monoclinic La<sub>9</sub>GaRuO<sub>24</sub> (C2/c) | ML-DFT-r2SCAN | A<sub>U</sub>: 0.31
(100)-oriented triclinic CuMg<sub>2</sub>(PO<sub>4</sub>)<sub>2</sub> surface (P-1) | ML-DFT-r2SCAN | estimated band gap at the surface: 1.55 eV
orthorhombic NaCaBr<sub>5</sub> (Pnma) | ML-HSEsol | bandgap calculated with spin–orbit coupling (SOC): 2.77 eV
tetragonal FePd<sub>2</sub>Li (P4/mmm) | ML-DFT-r2SCAN | Im ε<sub>inter</sub> at ħω = 1 eV: 35.0
tetragonal PN<sub>4</sub>H<sub>8</sub>Br (P4/nbm) | ML-r2SCAN+rVV10 shifted to the HSE06 gap | n<sub>⊥c</sub> (λ = 589 nm): 1.66
Ra2GeWO6 (R-3m) | ML-DFT-HSE06 | estimated E<sub>g</sub>^dir: 1.86 eV
tetragonal Y<sub>2</sub>PtCa<sub>3</sub>Al<sub>4</sub> (P-4m2) | ML-DFT-r2SCAN | DOS(E<sub>F</sub>): 0.616 per eV per atom
cubic La<sub>2</sub>Hf<sub>4</sub>Si<sub>7</sub>Se<sub>16</sub> (Fm-3m) | ML-DFT-r2SCAN | SOC-corrected formation energy: -1.02 eV/atom
orthorhombic Er-In-Cu compound ErIn3Cu4 (Pmma, no. 51) | ML-DFT-r2SCAN | min. plasma freq.: 3.87 eV
V12BiSb9 (I-43d) | ML-DFT-r2SCAN | reflectivity (633 nm): 48.2 %
tetragonal gallium vanadate (I4<sub>1</sub>/amd) | ML-DFT-r2SCAN | reflectivity below the band gap: 0.132
orthorhombic LiB<sub>3</sub>O<sub>5</sub>(210) on tetragonal Zn<sub>3</sub>P<sub>2</sub>(001) | ML-r2SCAN+rVV10 | interface dipole: -0.61 eV
Ta2Nb4Mo (P-1) | ML-DFT-r2SCAN | Young's modulus: 116 GPa
orthorhombic Dy<sub>3</sub>Mg<sub>4</sub>P<sub>2</sub>Se<sub>4</sub>N (C222) | ML-DFT-r2SCAN | modulus of hydrostatic compression: 73 GPa
orthorhombic Zr<sub>2</sub>RhIr (Pmc2<sub>1</sub>) | ML-DFT-r2SCAN | free-carrier plasma energy without interband screening: 3.16 eV
tetragonal ordered Ga<sub>0.75</sub>Al<sub>0.25</sub>P (I-42m), substitutional W impurity at the Ga site (WGa), under the most favorable growth conditions for the defect | ML-r2SCAN with HSE06 band edges (remark: further charges may be stable) | E<sub>f</sub>(q = -1, E<sub>F</sub> = E<sub>VBM</sub>): 4.64 eV